Zn2CrGaO5 (Cm) | ML-r²SCAN | single-crystal elastic constant C11 288 GPa
CaMgNi2(NH2)3F5 (P1, No. 1) | ML-HSE | atomic volume 10.3 A^3/atom
Pt8Ga2AlGe5 (Pm) | ML-r²SCAN | energy of the lowest plasmon mode 18.5 eV
Rb3SbS4 (R3c, No. 161) | ML-r²SCAN+rVV10 | estimated slope of the minimum direct gap vs. ln(V/V_0) -0.74 eV